Source of all values: a machine-learned model estimating the named method's output, not calculations or measurements. Some random noise has been added.

For V(110) deposited over manganese impurities at 3.3e14 cm⁻² on PbF₂(111) (fluorite structure) (remark: this method failed a lab check: a work of adhesion's change between two substrates), the surrogate r2SCAN+rVV10 relaxed interfacial work of separation is about 1.54 J/m2.
This section concerns an overlayer of Rh(001) on Al₂O₃(0001) (corundum structure) with hydrogen impurities at 3.1e14 cm⁻² at the buried interface (remark: not checked against measurements), whose relaxed work of separation (cost per unit area of detaching the film, with the impurity on the more favourable face) in surrogate DFT (r2SCAN) is 1.0 J/m2.
In the case of the Ag(001)/IrO₂(100) (rutile structure) boundary decorated with 11.8 boron atoms per square nanometre (remark: not checked against measurements), the film-substrate work of separation (including relaxation, with the impurity remaining on the surface where it is more stable) from surrogate DFT (r2SCAN) is 1.34 J/m2.
If surrogate r2SCAN+rVV10 is used for a layer of In(101) on a substrate of Al-ended AlB₂(0001) (aluminium diboride structure) with fluorine at 2.9 atoms per nm² sandwiched between them (remark: this method has passed no lab check, and failed one on pairs that react), the resulting work of separation (relaxed separated slabs minus the joined interface, per unit area, with the impurity on its preferred side) is about 0.8 J/m2.
Next is Ti-ended Ti₅Si₃(0001) (Mn5Si3 structure) covered first with 0.88 ML of boron and then with Sn(100) (remark: this method has passed no lab check, and failed one on pairs that react), where surrogate r2SCAN+rVV10 puts the relaxed work of adhesion at about 1.5 J/m2.
The surrogate DFT (r2SCAN) prediction for the work of separation of an interface holding a sheet density of 1.4e15 titanium atoms per cm² between Zn(0001) and MoSi₂(110) (molybdenum disilicide structure) (remark: not checked against measurements) is 2.9 J/m2.
We report the surrogate DFT (r2SCAN) work of separation for Al(001)/MgO(001) (rock salt structure) with 10.1 atoms of sulfur per square nanometre between film and substrate (remark: not checked against measurements) as about 0.0 J/m2.
For YSi(010) (CrB structure) coated with Sr(001), with 2.4 atoms of fluorine per square nanometre at the boundary (remark: this method has passed no lab check, and failed one on pairs that react), surrogate r2SCAN+rVV10 gives the relaxed film-substrate work of separation as 1.1 J/m2.
Within surrogate r2SCAN+rVV10, the film-substrate work of separation (including relaxation, with the impurity remaining on the surface where it is more stable) for the Sr(111)/N-ended Ta₂N(-12-11) (ε-Fe2N structure) interface with 2.9e14 zirconium atoms per square centimetre (remark: this method has passed no lab check, and failed one on pairs that react) comes to about 1.58 J/m2.
